Task: estimate the ML-r2SCAN+rVV10 result for amorphous Mg67Hf20Si13 oxide (remark: a learned potential made the glass).
Answer: ρ 4.7 g/cc